Compound, Space group, Theory, Refraction index
PbC10Te2H8Br2, "C2/m, no. 12", ML-HSE, 2.12
Sb3TlSiS7, "P6_3, no. 173", ML-r²SCAN, 2.71
Sr2CoWS6, "P2_1/c, no. 14", ML-r2SCAN+U and HSE06, 2.91
FeInS3, "P6_3/mmc, no. 194", ML-HSE, 2.96